ML-r²SCAN predicts that orthorhombic Ca2La3Ag10Pt5 [#24] has a plasma frequency of 3.22 eV.